Compound & Symmetry & Functional & Remark & Result \\
\hline
La$_{4}$CoPt & No. 160 & ML-r2SCAN, quasi-harmonic to first order & - & mean linear thermal expansion at 300 K by r2SCAN 9.1 10⁻⁶/K \\
Ba$_{4}$Sr$_{2}$Mg$_{2}$ZnTe$_{15}$As$_{3}$ & No. 1 & ML-DFT (r2SCAN) & without LO-TO splitting & highest zone-center phonon 263 cm⁻¹ \\